Values estimated by a neural network for real and hypothetical materials (not calculations).

Formula, Space group, System, Method, Remark, E_vac − E_VBM [eV]
lead monoxide(001), P4/nmm, -, ML-r2SCAN meta-GGA, -, 4.33
Cd2TiO4, Pnma, (010) surface, ML-r²SCAN+rVV10, -, 6.53
Te2SeO7(010), Pmn21, -, ML-r²SCAN+rVV10, -, 8.48
copper bismuth oxide CuBi2O4, P4122, (110) face, ML-r²SCAN+U, -, 4.90
tetragonal double perovskite strontium zinc tungstate(001), -, -, ML-r2SCAN meta-GGA, -, 4.69
potassium nickel cobalt oxide KNi2CoO6, P1, (010) face, ML-r²SCAN+U+rVV10, -, 4.10
BiFeGe2O7(100), P21/c, -, ML-r²SCAN+U, -, 6.65
Sn2OI2, Cm, (111) surface, ML-r²SCAN+rVV10, -, 5.36
NaCaBiMoO6, P21, (201) surface, ML-r2SCAN meta-GGA, -, 5.62
Ba2TiSiP4(011), F222, -, ML-r2SCAN meta-GGA, -, 4.00
HgCa2O3, C2/m, (001) surface, ML-r2SCAN meta-GGA, -, 5.13
LaCuTeSe(02-21), R3, -, ML-r²SCAN+rVV10, -, 4.80
cesium promethium zinc oxide Cs4Pm2Zn12O17, P21/c, (10-1) face, ML-r2SCAN meta-GGA, 4f levels left out, 4.00
Zn2TiO4, R-3, (11-20) surface, ML-r2SCAN meta-GGA, -, 7.01
Mg2ZrSn2S8, P212121, (011) surface, ML-r2SCAN meta-GGA, -, 6.32
bismuth chloride oxide(102), P4/nmm, -, ML-r²SCAN+rVV10, -, 6.84